Estimates, from a fitted model

Columns: ML-estimated highest zone-centre phonon frequency [cm⁻¹]; ML-estimated enthalpy of formation ΔH_f [eV atom⁻¹]; ML-estimated Young's modulus [GPa]
Tl3AlSe3: 341 -0.59 23.9
Y2I5: 190 -1.53 23.3
AlBr2F: 631 -2.15 23.5
HfBr4 [Fdd2]: 259 -1.57 17.0
HfMnO4: 775 -2.85 268
SrTa2N4: 805 -1.29 305